Estimates, from a fitted model

Columns: ML-estimated optical refractive index; ML-estimated Debye temperature Θ_D [K]; ML-estimated energy of formation [eV/at.]; ML-estimated incompressibility [GPa]; ML-estimated band-gap energy [electron volts]
Mg0.64Zn0.36WO4 | 2.10 416 -2.44 156 4.1
CrNi3Te2O10 | 2.15 519 -1.43 172 2.4
F3 H4 N1 Ni1 | 1.49 450 -1.37 34.5 4.8
Cl1 Ge1 Ho1 O3 | 1.83 370 -2.77 109 5.2
Ca1 Li2 O8 S2 | 1.54 447 -2.28 46.2 8.1
Ca2 Na2 O12 Se3 | 1.62 365 -1.77 49.3 4.7
Mn0.98Fe0.01Sn0.97Sc0.04B1.94C0.06O6 | 1.83 559 -2.35 149 3.5
B2 Ba1 Ge2 O8 [#62] | 1.71 458 -2.54 79 5.3
K2NiH12S2O14 | 1.49 367 -1.37 28.2 5.1
SrBr2(H2O)2 [C2/c] | 1.70 239 -1.55 26.2 6.0
Cl1 Mn2 N1 | 2.26 333 -0.85 68 2.8
H4N3 | 1.53 327 0.02 11.1 5.4
Al1 F6 Li1 Na1 | 1.35 426 -3.33 44.9 7.8
I3 K1 Mn5 O13 | 1.90 318 -1.43 63 3.3
Cs2Na0.85Rb0.15YCl6 | 1.62 194 -2.51 20.1 7.0
Na8SbH4S3O2F5 | 1.60 302 -1.78 27.4 3.7